Values estimated by a neural network for materials that may not exist (not calculations).

* PtLaSr2O6 in Fmmm, No. 69: ML-DFT (r2SCAN) B_0 124 GPa
* Ti14Zr7Mg5Sr2Si10 in P3m1, No. 156: ML-DFT (r2SCAN) Drude plasma frequency 1.70 eV
* amorphous SiO2/HfO2 gate stack with 75% P–25% B oxide dipole layer: ML-DFT (r2SCAN) (remark: a learned potential made the glass; this method failed a lab check; the HfO2 is largely crystalline) ΔV_th -0.428 V
* Al2Se2S in Cc: ML-r²SCAN+rVV10 formation energy from the elements -1.06 eV/atom
* monolayer BiOI on CoSi2(111): ML-r²SCAN+rVV10 with HSE06 band edges (remark: this method failed a lab check) n-SBH 0.06 eV
* Ru5WIn2Si2 in P4/mbm, No. 127: ML-DFT (r2SCAN) Drude plasma frequency 2.36 eV
* SnMgN2 in P-4m2, No. 115: ML-r²SCAN+rVV10 G-modulus 66 GPa
* RuGe(110) [P213]/Zn2PN3(100) [Cmc21] interface: ML-r²SCAN+rVV10 (remark: this method failed a lab check) work per unit area to separate the interface into two free surfaces 1.68 J/m2
* ZrN(100) [Fm-3m]/NbBO4(110) [I41/amd] Schottky contact: ML-r²SCAN+rVV10 with HSE06 band edges (remark: this method failed a lab check) n-SBH 0.51 eV
* In3Ni2Ir6Pd23Pt2 in R3, (10-11) surface: ML-BEEF-vdW, on RPBE's structures S adsorption energy (BEEF-vdW) -1.74 eV
* Pd5B2 on Ge(111): ML-DFT (r2SCAN) interfacial energy 0.15 J/m2
* CdTi2Li2O6 in I-42m, No. 121: ML-r²SCAN+rVV10 lattice contribution to the thermal conductivity at 300 K (directional average, single isotope per element, r2SCAN + BTE) 4.9 W/m-K
* Fm-3m Al(100) on P63/mmc Ta2AlC(0001): ML-r²SCAN+rVV10 (remark: this method failed a lab check) work per unit area to separate the interface into two free surfaces 4.35 J/m2
* amorphous Zr68S27La5 oxide: ML-r²SCAN with HSE06's shift (remark: a learned potential made the glass; this method failed a lab check) estimated E_Tauc 5.17 eV
* a-FeTeSe (atomic ratio Fe:Te:Se = 17:62:21): ML-r²SCAN+rVV10 (remark: a learned potential made the glass) mass per unit volume 5.45 g/cm^3
* SrPdSb in P63/mmc: ML-r²SCAN, quasi-harmonic to first order r2SCAN-calculated average linear thermal expansivity at T = 300 K 14.7 ×10⁻⁶ K⁻¹
* a-GeTeS (atomic ratio Ge:Te:S = 48:26:26): an ML model of a learned potential density (d) 4.54 g/cm^3
* Al3Bi5Cl12 in R-3c, No. 167: ML-r²SCAN+rVV10 hole effective mass m_p* 7.9 m0
* TaSi2(10-10) [P6422]/KH(100) [Fm-3m] Schottky contact: ML-r²SCAN+rVV10 with HSE06 band edges (remark: this method failed a lab check) n-SBH 0.74 eV
* Bi2SiO5(100) [Cmc21]/LaCuOS(001) [P4/nmm] interface: ML-r²SCAN+rVV10 (remark: this method failed a lab check) work per unit area to separate the interface into two free surfaces 1.23 J/m2
* Mg15In3Ir2Pt11 in P63/mmc: ML-DFT (PBEsol) electron-phonon resistivity at 300 K 17.6 μΩ cm
* Cu5CdBr12 in C2/m: ML-r²SCAN+U+rVV10 hole effective mass m_p* 4.3 m0
* Cu2ZnGeS4(001) [I-42m] on a GaN(110) [F-43m] substrate: ML-r²SCAN+rVV10 with HSE06 band edges ΔE_v (Cu2ZnGeS4 relative to GaN) 0.82 eV
* SnAl3Pt4Sr2 in P-4m2, No. 115: ML-DFT (r2SCAN) formation energy from the elements -1.00 eV/atom
* TiZnFe2O6 in P21/c, No. 14: ML-DFT (r2SCAN) hole effective mass m_p* 3.4 m0
* W4P3Te2 in R3m, No. 160: ML-r²SCAN+D4 G-modulus 51 GPa
* a-Nb–Zr–La–O (15.9 at.% Nb, 8.6 at.% Zr, 7.3 at.% La and 68.1 at.% O): ML-r²SCAN+rVV10 (remark: a learned potential made the glass) mass per unit volume 5.26 g/cm^3
* Zn3Cr2SiTe4Se4 in I-42m: ML-r²SCAN+rVV10 G-modulus 21.1 GPa
* Cr2PO4I in P21/c, No. 14: ML-r²SCAN+U and HSE06 ion-clamped dielectric constant 3.75
* calcium in aluminum at 400 K: ML-DFT (r2SCAN) GB segregation free energy -1.14 eV
* double-layer Ba3Cu2O4Br2: ML-r²SCAN+rVV10 (remark: this method failed a lab check) energy per unit area required to separate the layers 0.317 J/m2
* C19H15BrN2O in P-1, No. 2: ML-hybrid DFT (HSE06) estimated band-gap energy 3.38 eV